(111) TiLaPt surface (space group F4̄3m) by ML-RPBE → ΔE_ads(OH) at the RPBE level -2.1 eV
(325̄0) Nb₂₁Te₂Pd₂Ru₁₈N₂₄ surface (space group P6/m) by ML-r2SCAN meta-GGA → surface energy γ 2.2 J/m2
bilayer ZnBr2 by ML-r²SCAN+rVV10 (remark: this method failed a lab check) → energy per unit area required to separate the layers 0.19 J/m2
ZrRb₂Ge₃O₉ (space group Pnma), neutral oxygen-site vacancy, under oxygen-rich conditions by ML-r2SCAN meta-GGA → energy of formation 3.4 eV